At the ML-r2SCAN level, an amorphous SiO2/HfO2 stack with an oxide layer whose cations are 75% magnesium and 25% neodymium (remark: a learned potential made the glass; this method failed a lab check; the HfO2 is largely crystalline) shows a Vth shift of -0.42 V.
At the ML-RPBE level, a (112) slab of Mo2IrPt in Pmmm, #47 shows an Ead of H using RPBE of -0.6 eV.